Neural-network predictions for real and hypothetical materials (not calculations).

formula	theory	remark	work of separation (WoS) [J/m^2]
Fm-3m NaF(100) on Fm-3m Li2O(111), fit 2	ML-r2SCAN+rVV10	this method failed a lab check	0.33
tetragonal TiAl3(001)/cubic YMg(100) interface	ML-r2SCAN+rVV10	this method failed a lab check	2.56
orthorhombic LaYO3(100)/rhombohedral Pt3Te4(0001) interface	ML-r2SCAN+rVV10	this method failed a lab check	0.49
trigonal CaZn2As2(10-11)/rhombohedral RbLaO2(10-14) interface	ML-r2SCAN+rVV10	this method failed a lab check	0.82
hexagonal Sr(0001)/rhombohedral Bi2Se3(0001) interface	ML-r2SCAN+rVV10	this method failed a lab check	1.85
tetragonal Cr5B3(112)/cubic BN(110) interface	ML-r2SCAN+rVV10	this method failed a lab check	2.55
P63/mmc WB2(0001) on Pm-3m BaMoO3(110)	ML-r2SCAN+rVV10	this method failed a lab check	2.82
orthorhombic Sr2PdO3(001)/tetragonal MnO2(110) interface	ML-r2SCAN+rVV10	this method failed a lab check	1.19
cubic Th3Sb4(110)/trigonal MgBe2N2(10-11) interface	ML-r2SCAN+rVV10	this method failed a lab check	0.57
cubic CdSe(110)/trigonal Ta2N(11-2-1) interface	ML-r2SCAN+rVV10	this method failed a lab check	1.94
orthorhombic Pd2B(101)/4H SiC(10-10) interface	ML-r2SCAN+rVV10	this method failed a lab check	3.02
cubic CuBr(110)/hexagonal Pd2Si(0001) interface	ML-r2SCAN+rVV10	this method failed a lab check	1.11
orthorhombic PrScO3(100)/tetragonal Sr2ZnN2(110) interface	ML-r2SCAN+rVV10	this method failed a lab check	1.24
cubic TiRu(111)/TiO2(110) (P4_2/mnm) interface	ML-r2SCAN+rVV10	this method failed a lab check	2.38
Pm-3m NiAl(110) on R-3 CaPdF6(01-12)	ML-r2SCAN+rVV10	this method failed a lab check	3.99
tetragonal CuInTe2(001)/trigonal SrMg2Bi2(0001) interface, coincidence cell 2	ML-r2SCAN+rVV10	this method failed a lab check	0.62